Surrogate-model predictions

ML-predicted DFT-HSE06 gives Be incorporated on the Al sublattice adjacent to an O self-interstitial (Be_Al–Oᵢ) in sapphire (Al₂O₃) an E_b (isolated defects minus complex) for Fermi level in the middle of the gap of 0.65 eV.
estimated DFT-HSE06 predicts that In incorporated on the Hf sublattice adjacent to P incorporated on the Si sublattice (InHf–PSi) in HfO₄Si in I4₁/amd, tetragonal has an E_b (isolated defects minus complex) for Fermi level at the valence band maximum of -0.07 eV.
ML-estimated DFT-HSE06 predicts that B incorporated on the Al sublattice adjacent to Si incorporated on the N sublattice (BAl–SiN) in wurtzite AlN in P6₃mc, hexagonal has an E_b (isolated defects minus complex) for Fermi level at the conduction band minimum of 1.26 eV.
ML-estimated DFT-HSE06 gives I incorporated on the O sublattice adjacent to La incorporated on the Zr sublattice (IO–LaZr) in monoclinic O₂Zr an E_b (isolated defects minus complex) for neutral defects of 4.79 eV.
ML-DFT-HSE06 gives Ag on La's site next to a vacancy of O in hexagonal La2O3 in P-3m1 an E_b (isolated defects minus complex) for neutral defects of 6.64 eV.
ML-DFT-HSE06 predicts that substitutional C adjacent to vanadium at an interstitial site in diamond cubic Si in Fd3̄m, cubic has an E_b (isolated defects minus complex) for neutral defects of 0.26 eV.
surrogate DFT-HSE06 predicts that Hf incorporated on the C sublattice adjacent to P incorporated on the C sublattice (HfC–PC) in 3C-CSi has an E_b (isolated defects minus complex) for neutral defects of 0 eV.
ML-DFT-HSE06 gives substitutional Y adjacent to Cu at an interstitial site (Y_C–Cuᵢ) in diamond (C) an E_b (isolated defects minus complex) for neutral defects of 3.65 eV.
ML-predicted DFT-HSE06 gives Al incorporated on the Hf sublattice adjacent to Mo incorporated on the Hf sublattice (AlHf–MoHf) in monoclinic HfO₂ in P2₁/c, monoclinic an E_b (isolated defects minus complex) for Al_Hf⁻ + Mo_Hf⁻ → (Al_Hf-Mo_Hf)²⁻ of -0.11 eV.
ML-predicted DFT-HSE06 gives Nb on Ga's site next to interstitial K in β-Ga2O3 in C2/m an E_b (isolated defects minus complex) for Nb_Ga⁰ + Kᵢ⁺ → (Nb_Ga-Kᵢ)⁺ of 0.11 eV.
estimated DFT-HSE06 gives Hf incorporated on the Ti sublattice adjacent to Mo incorporated on the Ti sublattice (HfTi–MoTi) in anatase O₂Ti in I4₁/amd, tetragonal an E_b (isolated defects minus complex) for Hf_Ti⁰ + Mo_Ti⁺ → (Hf_Ti-Mo_Ti)⁺ of -0.01 eV.
ML-predicted DFT-HSE06 predicts that Ag on Zr's site next to La on Zr's site in HfZrO4 in Pc (an ordered alloy) has an E_b (isolated defects minus complex) for Ag_Zr⁻ + La_Zr⁻ → (Ag_Zr-La_Zr)²⁻ of 0.39 eV.